Ba$_{2}$YPd$_{3}$Sn$_{4}$ in P$\bar{4}$m2 was studied in ML-r2SCAN+rVV10, where its wavelength of the reflectance dip equals 446 nm.
tetragonal Cu2OsIrSi2 in P-4m2 was studied in ML-r2SCAN+rVV10, where its wavelength of the reflectance dip equals 489 nm.
Within ML-r²SCAN, PtCo$_{3}$ in Pmmn is found to have a wavelength of the reflectance dip of 579 nm.
Within ML-r²SCAN, Sc$_{2}$Al$_{3}$IrPd$_{6}$Pt$_{4}$ in P$\bar{4}$m2 is found to have a wavelength of the reflectance dip of 584 nm.
Dy$_{3}$In$_{4}$Sb$_{2}$Rh$_{6}$ in I4/mmm was studied in ML-r²SCAN, where its wavelength of the reflectance dip equals 503 nm.
Mn$_{2}$Pd$_{9}$Te in P4/mmm was studied in ML-r²SCAN, where its wavelength of the reflectance dip equals 573 nm.
Within ML-r²SCAN, CrNb$_{8}$ in I4/mmm is found to have a wavelength of the reflectance dip of 455 nm.
Within ML-r²SCAN, K3Sr2MgSc4Ge14 in P-4m2 is found to have a wavelength of the reflectance dip of 486 nm.
Mg$_{6}$NiSn in P4/mmm was studied in ML-r²SCAN, where its wavelength of the reflectance dip equals 555 nm.
Within ML-r²SCAN, Zr$_{3}$Zn$_{3}$Ir$_{2}$Rh$_{4}$ in P$\bar{1}$ is found to have a wavelength of the reflectance dip of 481 nm.
Co$_{2}$CrIn in P4/mmm was studied in ML-r²SCAN, where its wavelength of the reflectance dip equals 574 nm.
Within ML-r²SCAN, CaPt$_{4}$Ga$_{2}$ in P4$_{2}$/mnm is found to have a wavelength of the reflectance dip of 628 nm.
Within ML-r²SCAN, BaNbGa in P4/nmm is found to have a wavelength of the reflectance dip of 543 nm.
Ga$_{4}$Bi$_{3}$Sb in I$\bar{4}$2m was studied in ML-r²SCAN, where its wavelength of the reflectance dip equals 503 nm.
ThAu$_{2}$Ge$_{2}$ in P4/nmm was studied in ML-r²SCAN, where its wavelength of the reflectance dip equals 642 nm.
Ag$_{5}$Zn$_{2}$Sn$_{4}$ in P$\bar{4}$2m was studied in ML-r²SCAN, where its wavelength of the reflectance dip equals 523 nm.